Surrogate-model predictions

With ML-predicted HSE06, we obtain for one Na atom in an interstitial position and H at an interstitial site on neighbouring sites in wurtzite GaN (space group P63mc) an energy released by the reaction H_i(-1) + Na_i(+1) → H_i–Na_i(0) of 0.92 eV. With estimated HSE06, we obtain for the F-on-O substitution and the Fe-on-Al substitution on neighbouring sites in θ-Al2O3 a neutral-state association energy of 3.49 eV. With ML-predicted HSE06, we obtain for the La_Zr-K_i pair in baddeleyite (ZrO2) a binding energy (positive if they attract) (La_Zr(0) + K_i(+1) → La_Zr–K_i(+1)) of 0.24 eV. With surrogate HSE06, we obtain for one Be atom in place of a host La atom paired with Be occupying one La site at nearest-neighbour distance in hexagonal La2O3 a reaction energy gain for Be_La(+1) + Be_La(+1) → Be_La–Be_La(+2) of 1.08 eV.